monoclinic LaNb2Pt2 [C2/m, #12] | ML-DFT-r2SCAN | elastic constant (C13) 105 GPa
rhombohedral IrP6Au [R3m, #160] | ML-DFT-r2SCAN | elastic constant (C13) 63 GPa
CoCu2Ni3 [R32] | ML-DFT-r2SCAN | elastic constant (C13) 120 GPa
HfNbV6 [Amm2] | ML-DFT-r2SCAN | elastic constant (C13) 98 GPa
Ti3GaN [Cmcm] | ML-DFT-r2SCAN | elastic constant (C13) 97 GPa
tetragonal YAgCa2Al [I-4m2, #119] | ML-DFT-r2SCAN | elastic constant (C13) 30 GPa
monoclinic LiCuAsO4 [P21, #4] | ML-DFT-r2SCAN | elastic constant (C13) 49 GPa
LaCuSn [P-62m] | ML-DFT-r2SCAN | elastic constant (C13) 52 GPa
monoclinic CaPt3Ga6 [P21/m, #11] | ML-DFT-r2SCAN | elastic constant (C13) 80 GPa
trigonal Ti10Ge6C [P-31m, #162] | ML-DFT-r2SCAN | elastic constant (C13) 65 GPa
tetragonal CaCoSn4 [I4/mcm, #140] | ML-DFT-r2SCAN | elastic constant (C13) 32 GPa
Mg2CdWN4 [Cmmm] | ML-DFT-r2SCAN | elastic constant (C13) 93 GPa